Estimated by a model fitted to DFT

Compound & Method & Remark & Ideal work of separation (W$_{sep}$) [J/m²] \\
\hline
Fe (100) [Im$\bar{3}$m]/RbHoO$_{2}$ (0001) [R$\bar{3}$m] & ML-r²SCAN+rVV10 & this method failed a lab check: work of separation & 0.2 \\